Approximate values: calculated results with some random noise added.

Density functional theory with approximate r2SCAN+rVV10 with HSE06 band edges puts the electron barrier from the lower sheet into the upper for monolayer MoS2 stacked on monolayer HfSeS at 0.11 eV.
The electron barrier from the lower sheet into the upper that approximate r2SCAN+rVV10 with HSE06 band edges assigns to monolayer MoSeS stacked on monolayer WSeS is -0.01 eV.
For the Y(Ti)-Mg(Ti) associate in anatase TiO2 (I41/amd, #141) (remark: the host may rearrange around Mg_Ti–Y_Ti(0)), the binding energy (positive if they attract) (between neutral defects) at the approximate HSE level of theory is about 1.1 eV.
If approximate HSE06 + SOC is used for the Si1−xSnx (x = 0.0625)–Si0.21875Ge0.6875Sn0.09375 heterointerface, strained to Si0.28125Ge0.71875 (110), the resulting hole barrier from the first layer into the second is -0.68 eV.
Result for amorphous ZrO2 with a Nb3Zr metal gate (remark: a learned potential made the glass), approximate r²SCAN level, unrelaxed work of separation: 3.35 J/m².
For the v(O)-v(O) associate in α-Al2O3 (R-3c, #167), approximate r²SCAN gives the transition level above valence band (-1/-2) as 6.81 eV.
Going by approximate HSE, the binding energy (positive if they attract) (Fermi level at the conduction band's bottom) for Ga on Sb's site next to Te on Sb's site in zinc-blende GaSb (F-43m) should be 0.08 eV.
The binding energy (positive if they attract) (Fermi level at the conduction band's bottom) obtained with approximate HSE for Al on Zr's site next to F on O's site in HfZrO4 (Pc, an ordered alloy) is about 0.35 eV.
